Estimates, from a fitted model

Columns: ML-estimated atomic volume Ω [Å³ per atom]; ML-estimated enthalpy of formation [eV/atom]; ML-estimated θ_D [K]
KH6C6INO4 (space group P21/c): 12.60 -0.57 235
Ba3NaMnN3O: 19.46 -1.20 243
CaCr2PO13: 16.78 -1.63 287
CeNiB3Si: 12.09 -0.65 552
NdB5ClO11 (space group P21/c): 13.07 -2.57 480
CsSc(MoO4)2: 18.84 -2.49 259
Na2MgGe: 24.9 -0.27 313
Gd2Se4Sr: 27.3 -2.18 220
RbTeS2O8: 14.91 -1.54 245
K0.4Cs0.6Br: 40.9 -2.07 135
Ba3SmB3O9: 14.42 -3.22 353
Nd(HCl)(BCl4)2Cl: 24.9 -1.51 180
Sb2Ni3Se2: 17.84 -0.34 241
Sr2SmSbO6: 14.44 -2.99 446
Ge3AlO: 17.76 -0.71 338
RbY(MoO4)2: 15.80 -2.52 288
ScFe2B2N5: 9.71 -0.89 575
YbSn2Pt: 22.6 -0.82 199
NaIn0.96SnO4: 12.20 -1.97 445
Zn3S2F2: 15.51 -1.66 336
Pr2SiO4(TiP2): 15.44 -2.76 414
Li4Co2P6WO22: 11.48 -2.41 503
NdPGe2: 21.3 -0.79 323
SrGd2O6: 14.02 -2.90 356